Estimates from a network trained on simulations:

crystal  functional  remark  interfacial work of separation [J m⁻²]
Nb<sub>3</sub>Al<sub>2</sub>C (110)/indium nitride (10-10) interface  ML-r2SCAN+rVV10  this method failed a lab check  3.15
InGaSb<sub>2</sub> (100) [zincblende (110)]/hafnium triselenide (001) interface  ML-r2SCAN+rVV10  this method failed a lab check  0.25